Estimates, from a fitted model

# ML-estimated thermal expansion coefficient [10⁻⁶/K]; ML-estimated energy of formation [eV/atom]
Au-Zr compound Au0.74Zr0.26: 12.0 -0.55
potassium manganese fluoride KMn3F13: 22.9 -2.5
CdAgSb: 21.5 -0.06
Li0.4W0.4Te0.6O3: 11.4 -1.7
V3Hg3SbO12: 8.4 -1.7
vanadium germanide V4Ge5: 11.9 -0.26
AsGa4: 12.7 -0.12
Si2Bi2O7: 8.2 -2.3
lanthanum chromium magnesium oxide LaCr0.88Mg0.12O3: 8.8 -3.2
Y0.7Er0.3 (P63/mmc): 10.0 -0.08
Al0.522Sc0.522Ni0.904F0.048: 13.5 -0.68
NaAgP2O6: 18.1 -2.2
hexagonal zirconium hafnium indium nitride ZrHfInN (No. 194): 8.4 -1.2
BaWO3: 8.6 -2.6
GaMn2B2: 12.8 -0.35
zirconium niobium silicide Zr0.04Nb0.96Si2: 8.6 -0.56
copper oxide Cu3O4: 8.2 -0.58
Ag2OTi: 16.2 -1.1
Ca5.82Cd0.18O: 24.3 -0.9
zirconium zinc oxide Zr9Zn3O20: 8.4 -3.4
Al1.996Fe0.004GeO5: 6.8 -2.9
iridium praseodymium indium carbide IrPrInC: 9.7 -0.49
cesium europium bromide Cs4EuBr6: 33.6 -2.1
sodium vanadium selenide Na3VSe4: 31.5 -1.0
neodymium silver sulfide NdAgS2: 14.1 -1.5
SrGd3S3I5: 17.7 -2.0
Cu2O0.98N0.02: 0.0 -0.57
Fe1.926P0.0399S0.0044O3: 9.7 -1.7
CaMo0.1S0.9O4: 11.1 -2.4
Ba4Ta1.7Nb0.3WO12: 10.3 -3.1
cubic Mo-Re compound Mo0.74Re0.26 (No. 229): 6.1 -0.01
strontium phosphide SrP10: 11.9 -0.31